# Neural-network predictions for real and hypothetical materials (not simulated directly)

KY3F10 (space group Fm-3m) by ML-r2SCAN → electron polaron binding energy 302 meV
ZrSi2-type HfGe₂(010) contact on tetragonal Ga₂AsP(100) [zincblende (110)] by ML-r2SCAN+rVV10 with HSE06 band edges (remark: this method failed a lab check) → p-type Schottky barrier 0.66 eV
C6H6Br2GaN2S2 (space group P-1) by ML-r2SCAN+rVV10 shifted to the HSE06 gap → predicted absorption threshold measured from the band-gap energy 0.072 eV
AgCuSb₂Se₄ (space group #15), Ag antisite on the Se site by ML-HSE06 (remark: further charges may be stable) → charge-state transition level (0/-1) under the CBM 0.54 eV